crystal & symmetry & functional & remark & result \\
\hline
trigonal Y3MgAgAu & P-3m1 & ML-r²SCAN & - & plasma frequency 3.38 eV \\
Ta2O5-In2O3-SiO2-HfO2 glass (molar ratio 20.8:18.1:31.9:29.2) & - & ML-r²SCAN+rVV10 & a learned potential made the glass & formation energy -2.88 eV/atom \\